Estimates for ideal, clean interfaces

| Formula | Functional | Remark | Work per unit area to separate the interface into two free surfaces [J m-2] |
|---|---|---|---|
| body-centered tetragonal In(101)/bcc Mo(111) | surrogate r²SCAN+rVV10 | - | 3.06 |
| P63/mmc Zn(0001) on R-3 MgPdF6(0001) | surrogate r²SCAN+rVV10 | this method failed a lab check: work of separation | 2.85 |
| monoclinic TaSb2(20-1)/rock-salt HoN(100) | surrogate r²SCAN+rVV10 | this method failed a lab check: work of separation | 0.77 |
| monoclinic NbSb2(10-1)/hexagonal La10Si8O3(10-10) | surrogate r²SCAN+rVV10 | - | 1.72 |
| cubic GeTe(110)/cubic BaSnO3(110) | surrogate r²SCAN+rVV10 | - | 1.32 |
| cubic TiW(100) [bcc (100)]/tetragonal PdHg(101) | surrogate r²SCAN+rVV10 | - | 3.31 |
| tetragonal MoO2(001)/fcc Rh(111) | surrogate r²SCAN+rVV10 | - | 2.42 |
| tetragonal CoPt(101)/orthorhombic BaPdS2(110) | surrogate r²SCAN+rVV10 | this method failed a lab check: work of separation | 1.44 |